Machine-learning estimates, not calculations

* monoclinic HfO2 (space group P21/c), Ca_Hf-Ca_Hf complex: ML-predicted HSE06 (remark: shallow levels aren't counted) ε(+1/0) referenced to the valence band edge 0.34 eV